Output of a DFT surrogate for real and hypothetical materials (not simulated directly)

Task: estimate the ML-r2SCAN+U result for CaY$_2$VO$_6$ in P2$_1$/c.
Answer: rigidity modulus 74 GPa

Task: estimate the ML-r2SCAN+rVV10 result for Cs$_3$RbBr$_4$ in Cmmm.
Answer: m$_e$* 0.38 m_e

Task: estimate the ML-r2SCAN+U+rVV10 result for Rb$_2$ZrBr$_6$ in Fm-3m.
Answer: estimated band gap 3.04 eV

Q: What does ML-r2SCAN+rVV10 give for Ni(111) bonded to MnP-structured NiSi(210) (remark: this method failed a lab check)?
A: The W$_{sep}$ is 3.78 J/m2.

Q: What does ML-r2SCAN+rVV10 give for R-3m RbYS2(10-11) on P4/nmm BaHI(001) (remark: this method failed a lab check)?
A: The W$_{sep}$ is 0.26 J/m2.

Q: What does ML-r2SCAN+rVV10 with HSE06 band edges give for monolayer ZrNCl on Pt(111) (remark: this method failed a lab check)?
A: The E$_c$ − E$_F$ at the interface is 0.64 eV.

Task: estimate the ML-DFT (r2SCAN) result for the Ge–Ti antisite pair in hexagonal La₃GeTiS₇ in P6₃ (charge: 0).
Answer: defect formation energy E$_{form}$ of a closely spaced antisite pair 1.52 eV

Task: estimate the ML-DFT (r2SCAN) result for LiBC$_2$O$_4$F$_2$ in Cmcm.
Answer: rigidity modulus 9.6 GPa